{"compound": "triclinic La8Sc8SbAsS20Br2", "space_group": "P1", "method": "ML-r2SCAN meta-GGA", "electronic part of the relative permittivity at the r²SCAN level": 7.5}
{"compound": "monoclinic PrMnBO5", "space_group": "P2_1/c", "method": "ML-r2SCAN meta-GGA", "optical dielectric constant": 5.4}
{"compound": "rhombohedral sodium bifluoride (NaHF2)", "space_group": "R-3m", "method": "ML-r2SCAN meta-GGA", "optical dielectric constant": 1.9}
{"compound": "LiAgPuS3", "space_group": "P21/m", "method": "ML-r2SCAN meta-GGA", "electronic part of the relative permittivity at the r²SCAN level": 9}
{"compound": "YScRh2Te2", "space_group": "P-4m2", "method": "ML-r2SCAN meta-GGA", "electronic part of the relative permittivity at the r²SCAN level": 15}
{"compound": "rhombohedral BeZnTe2", "space_group": "R-3m", "method": "ML-r²SCAN and r²SCAN+rVV10", "optical dielectric constant": 8}
{"compound": "tetragonal Cs2SmReN4", "space_group": "I-42m", "method": "ML-HSEsol", "optical dielectric constant": 4.7}
{"compound": "cubic strontium manganite (SrMnO3)", "space_group": "Pm-3m", "method": "ML-HSE06, on the structure from r²SCAN+U+rVV10", "optical dielectric constant": 7.4}